Estimates, from a fitted model

# ML-estimated Debye temperature [kelvin]; ML-estimated compression modulus [GPa]; ML-estimated thermal conductivity [W/(m K)]
intermetallic Mn3Bi2 is 166 39.8 1.95
intermetallic YIrGa is 231 126 13.0
intermetallic Tm26Os8In9 is 212 85 2.38
S1.9O0.1Ge is 247 21.8 2.76
beryllium tin arsenide (BeSnAs2) is 347 70 11.1
Ag0.87Sb0.13 is 193 87 46.0
YRe2PB is 352 206 13.1
intermetallic HoFe2Pd5 is 299 155 22.9
CaAs2Ir2 is 216 117 6.7
samarium iron gallium germanide (Sm4FeGa9.2Ge2.8) is 288 84 11.4
Sb1.8As0.2Te3 is 165 35.8 0.99
C3S8Cl6 is 178 9.4 1.93
Fe5B2P3 is 588 207 7.6
Al2NAs is 520 121 14.8
intermetallic TmCoTl5 is 151 63 24.8
intermetallic EuNi is 184 42.9 15.3
tantalum boride (Ta3B7) is 668 324 76
vanadium antimonide (VSb3) is 234 72 4.00
Be3As2 (beryllium arsenide) is 495 83 16.2
zirconium aluminum oxide (ZrAlO2) is 654 201 9.7
tantalum bismuth selenide (TaBiSe2) is 148 61 5.3
Hf2Zr3GaCo3Sb6 is 317 116 3.02
Ca2Cu2Ni(SeO)2 is 254 69 2.00
terbium copper phosphide (TbCuP2) is 326 106 23.4
Hf2AlV is 262 123 15.4
zinc nickel arsenide (ZnNi2As2) is 282 108 23.3
SmGe2Pd2 (#139) is 280 116 20.7
intermetallic Zr2.11Ni2Sn0.89 is 353 148 13.3
intermetallic NbV2 is 319 185 14.2
Y2In8GaBr2Cl7 is 170 28.0 0.68
neodymium copper telluride (NdCu5Te2) is 251 79 9.4
Ho6Al21Co7 (P4/mbm) is 435 105 16.3